Estimates for ideal, clean interfaces

Calculations on lanthanum(111) on hafnium nitride (110) with ML-predicted r²SCAN+rVV10 (remark: this method has passed no lab check, and failed one on pairs that react) yield a W_sep of 3.14 J/m2.
Calculations on a film of ditungsten carbide (010) [Pbcn] on indium monoselenide (0001) [R3m] with ML-predicted r²SCAN+rVV10 (remark: this method failed a lab check: work of separation) yield a W_sep of 1.52 J/m2.